Properties predicted by machine learning for real and hypothetical materials (not calculations):

Compound	Symmetry	System	Method	Remark	Result
amorphous Al2O3 with a VTa metal gate	-	-	ML-r²SCAN	a learned potential made the glass; this method failed a lab check	effective work function 3.82 eV
NbSe2(0001)/Bi2Te2S(0001) stack	-	-	ML-r2SCAN+rVV10 with HSE06 band edges	this method failed a lab check	n-type barrier height 0.18 eV
orthorhombic AsN7Sc8V8	Pmm2	(101) facet	ML-r²SCAN	-	adsorption energy E_ads of Cl at the r2SCAN level -3.17 eV
YInO3/SrSnO3 interface on CaZr0.75Ti0.25O3(001)	-	-	an ML model of a dielectric-dependent hybrid + SOC	this method failed a lab check	conduction band lineup (SrSnO3 measured from YInO3) -1.28 eV
hexagonal ZnS(10-10)/TiGa3(001)	-	-	ML-r2SCAN+rVV10	this method failed a lab check	separation work 1.35 J m⁻²
non-crystalline Ni94Ti6	-	-	ML-r²SCAN	a learned potential made the glass	density ρ 8.74 g/cm^3
36.1Y2O3-63.9SiO2 glass (mol%)	-	-	an ML model of a learned potential	-	density ρ 3.96 g/cm^3
tetragonal GeRuTa2	P42/nbc	(100) facet	ML-r²SCAN	-	γ_surf 2.07 J m⁻²
trigonal Fe7Nb3Zr2	P-3m1	-	ML-r²SCAN	-	intrinsic resistivity at 300 K 92 micro-ohm cm
PrBaSb2	P4/nmm	(001) surface	ML-r2SCAN+rVV10	-	electron work function 2.91 eV
NaF	F-43m	(110) surface	ML-r2SCAN+rVV10	-	IP 7.24 eV
FeCo2Ga on an In2AsP(001) substrate	-	-	ML-r2SCAN with HSE06 band edges	this method failed a lab check	n-type barrier height -0.04 eV
YZr3N2	Pmm2	-	ML-r²SCAN	-	shear modulus of elasticity 77 GPa
rhombohedral AlSSbZn	R3m	aluminum–zinc anti-site defect pair, charge: 0	ML-r²SCAN	-	antisite pair formation energy (nearby sites) 0.70 eV
PtTe–monolayer PtTe2 interface	-	-	ML-r2SCAN+rVV10 with HSE06 band edges	this method failed a lab check	n-type barrier height 0.79 eV
hexagonal NRa2Y	P63/mmc	(0001) facet	ML-GGA-PBEsol	-	electron work function 2.86 eV